Estimated by a model fitted to DFT

- HfO2 (P21/c), In migration by the interstitial mechanism, monoclinic, charge +3: surrogate HSE06 migration barrier 2.38 eV
- 4H-silicon carbide (P6$_3$mc, no. 186), beryllium interstitial adjacent to oxygen at the carbon position: surrogate HSE06 (remark: shallow levels aren't counted) double donor level (2+/+) above E$_v$ 2.01 eV
- theta-alumina, potassium at the aluminum position adjacent to indium at the aluminum position: ML-estimated HSE06 binding energy of the complex (> 0 is attractive) for (In$_\text{Al}$–K$_\text{Al}$)[-] from In$_\text{Al}$[0] + K$_\text{Al}$[-] 0.09 eV